Machine-learning estimates, not calculations

surrogate r²SCAN+rVV10 predicts that a Ta2Se(001) [P4/nmm]/Ag2GeS3(110) [Cmc2_1] junction (remark: this method failed a lab check: work of separation) has a work of separation of 0.38 J m-2.